Learned estimates of DFT results (not calculations):

[ML-r²SCAN] SrPa2N4 (space group No. 63): formation energy = -1.8 eV/atom